Task: estimate the ML model of the study of a defect (r²SCAN+rVV10, against HSE06's band edges, with one trapped carrier's self-interaction removed) result for In substituting for Cd in Cs2Cd3Te4 in Ibam (remark: further charges may be stable).
Answer: E_f(defect) at EF = (EV + EC)/2 for the most favorable chemical potentials 0.20 eV

Task: estimate the ML-r2SCAN meta-GGA result for Ca6Pt5Ag in Cmmm.
Answer: free-carrier plasma frequency 4.15 eV

Task: estimate the ML-r2SCAN meta-GGA result for HfCdGa2Fe7Pt3 in P3m1.
Answer: bulk modulus K 158 GPa

Task: estimate the ML-r2SCAN meta-GGA result for PrCu2Ni4P6Pd10Au in P3m1.
Answer: bulk modulus K 167 GPa

Task: estimate the ML-r2SCAN meta-GGA result for Sr2YNbVSb2O11 in P-1 (at a temperature of 300 K).
Answer: isotopically pure κph 2.35 W m-1 K-1

Task: estimate the ML-r2SCAN meta-GGA result for CsSr6Sc3B6O20 in R-3 (at a temperature of 300 K).
Answer: isotopically pure κph 1.64 W m-1 K-1

Task: estimate the ML-r2SCAN meta-GGA result for the (001) facet of stannite Cu2MgSnS4 (from the bulk band edges).
Answer: ionization potential 5.05 eV

Q: What does ML-r2SCAN meta-GGA give for TmZn4Mg in F-43m (remark: 4f levels left out)?
A: The predicted band gap is 0.00 eV.

Q: What does ML-r2SCAN meta-GGA give for Cs2Yb2Zr5S6 in P2_1?
A: The room-temperature resistivity is 100 μΩ cm.

Task: estimate the ML-r2SCAN meta-GGA result for the (120) surface of Hf2Ta2N3 in C2/m.
Answer: surface energy σ 1.98 J/m²

Q: What does ML-r2SCAN meta-GGA give for a dilute Si solute in Nb in Im-3m?
A: The solution energy relative to the elemental solute is -1.10 eV.

Q: What does ML-r²SCAN+rVV10 give for the (201) facet of CsIn5S8 in C2/m?
A: The surface energy σ is 0.47 J/m².

Q: What does ML-r²SCAN+rVV10 give for the 1L-SnSe/graphite interface?
A: The unrelaxed separation energy per unit area is 0.35 J/m².

Q: What does ML-r2SCAN meta-GGA give for the (001) facet of BaC3P3O9NH10 in P-1?
A: The ionization potential is 6.58 eV.

Q: What does ML-r2SCAN meta-GGA give for the (110) facet of Ti5Mn4Au in P4/mmm?
A: The vacuum work function is 4.34 eV.

Q: What does ML-HSE06 hybrid DFT give for N substituting for S in VS3 in P-1 (remark: further charges may be stable)?
A: The transition level ε(0/1-) measured from the VBM is 0.93 eV.

Q: What does ML-r²SCAN+U give for Ti2MnNb3Cl7O6 in P-1?
A: The effective hole mass is 9.6 m_e.

Task: estimate the ML-r2SCAN meta-GGA result for the (11-20) facet of Ca2AlAsO6 in R-3.
Answer: surface energy σ 1.39 J/m²

Q: What does ML-r2SCAN meta-GGA give for Ti2RuIr in Fm-3m?
A: The enthalpy of formation is -0.86 eV/atom.

Q: What does ML-HSE06+SOC give for the In0.0625Al0.5Ga0.4375N/AlN interface grown on Al0.5Ga0.5N(0001) (remark: this method failed a lab check)?
A: The valence band discontinuity ΔEv (positive if higher in In0.0625Al0.5Ga0.4375N) is 0.39 eV.

Task: estimate the ML-r²SCAN+rVV10 result for a-Hf<sub>25.5</sub>La<sub>8.6</sub>Si<sub>4.7</sub>Al<sub>4.3</sub>O<sub>10.8</sub>N<sub>46</sub> (remark: a learned potential made the glass).
Answer: formation energy per atom (E_form) -1.97 eV/atom

Q: What does ML-r²SCAN+rVV10 with HSE06 band edges give for Cmcm NbB(010) on I4/m Ga2Te5(101) (remark: this method failed a lab check)?
A: The n-SBH is 0.65 eV.

Q: What does an ML model of a learned potential give for amorphous Si0.81Mg0.14Y0.05O1.548N0.191?
A: The density is 2.55 g/cc.

Q: What does ML-r²SCAN with HSE06's shift give for amorphous Ga89Si11 oxide (remark: a learned potential made the glass; this method failed a lab check)?
A: The predicted Tauc-plot optical bandgap is 3.57 eV.